ML-r2SCAN predicts that amorphous Zn0.46Sn0.38Ga0.16Ox (remark: a learned potential made the glass) has a static dielectric constant of 14.
ML-r2SCAN predicts that amorphous Pt53Al47 oxynitride with 12% N (remark: a learned potential made the glass) has a static dielectric constant of 12.
ML-r2SCAN predicts that amorphous Sn0.6Mg0.24Ga0.16Ox (remark: a learned potential made the glass) has a static dielectric constant of 13.
ML-r2SCAN predicts that amorphous InLaOx (In:La = 69:31) (remark: a learned potential made the glass) has a static dielectric constant of 19.